Predictions of a model fitted to DFT for known or invented materials (not first-principles results):

Compound & Space group & Theory & Resistivity times mean free path along best axis [×10⁻¹⁶ Ω m²] \\
\hline
tetragonal Hf2Pt9Ti & P4/mmm & ML-r2SCAN meta-GGA & 66.8 \\